Estimated by a model fitted to DFT

{"formula": "wurtzite gallium nitride", "sg": "P6₃mc, No. 186", "case": "(S_N + Liᵢ) complex", "xc": "ML-predicted HSE06", "association energy (positive if bound) for E_F at the VBM [eV]": -0.42}
{"formula": "monoclinic HfO2", "sg": "P21/c", "case": "interstitial Co next to interstitial Hf", "xc": "surrogate HSE06", "remark": "shallow levels aren't counted", "charge-state transition level (4+/3+) referenced to the VBM [eV]": 3.3}
{"formula": "sphalerite zinc selenide", "case": "(Si_Zn + Hᵢ) complex", "xc": "ML-predicted HSE06", "association energy (positive if bound) for Si_Zn²⁺ + Hᵢ¹⁻ ⇌ (Si_Zn-Hᵢ)¹⁺ [eV]": 1.6}
{"formula": "rhombohedral lanthanum aluminate", "sg": "R-3c, No. 167", "case": "(In_La + P_Al) complex", "xc": "ML-HSE06", "association energy (positive if bound) for In_La⁰ + P_Al¹⁻ + e⁻ ⇌ (In_La-P_Al)²⁻ [eV]": 0.32}
{"formula": "molybdenite (molybdenum disulfide)", "sg": "P6₃/mmc, No. 194", "case": "(As_Mo + Re_Mo) complex", "xc": "ML-estimated HSE06", "association energy (positive if bound) for As_Mo¹⁻ + Re_Mo⁰ ⇌ (As_Mo-Re_Mo)¹⁻ [eV]": 0.02}
{"formula": "β-gallium oxide", "case": "(S_O + Te_O) complex", "xc": "surrogate HSE06", "remark": "shallow levels aren't counted", "charge-state transition level (2+/0) referenced to the VBM [eV]": 1.93}
{"formula": "Si", "sg": "Fd-3m", "case": "W migration by the vacancy mechanism, diamond-cubic, on Si's site, paired with a vacancy of Si, charge +2", "xc": "ML-estimated HSE06", "migration barrier [eV]": 2.07}
{"formula": "BAs (boron arsenide)", "sg": "F-43m, No. 216", "case": "migration of the Sb_B–V_B pair, zinc-blende, singly negative", "xc": "surrogate r2SCAN", "migration barrier [eV]": 3.9}
{"formula": "Al2O3", "sg": "R-3c", "case": "C migration by the vacancy mechanism, corundum, on O's site, paired with a vacancy of O, charge +2", "xc": "ML-estimated r2SCAN", "migration barrier [eV]": 2.74}
{"formula": "wurtzite AlN", "sg": "P63mc", "case": "Sc on Al's site next to interstitial Cr", "xc": "estimated HSE06", "association energy (positive if bound) for Sc_Al⁰ + Crᵢ¹⁺ ⇌ (Sc_Al-Crᵢ)¹⁺ [eV]": 0.33}
{"formula": "h-boron nitride", "case": "(C_B + Ga_B) complex", "xc": "ML-estimated HSE06", "association energy (positive if bound) for E_F at midgap [eV]": 0.42}
{"formula": "zinc-blende GaP", "sg": "F-43m", "case": "K on Ga's site next to Se on P's site", "xc": "ML-HSE06", "remark": "shallow levels aren't counted", "charge-state transition level (1+/0) under the CBM [eV]": 1.94}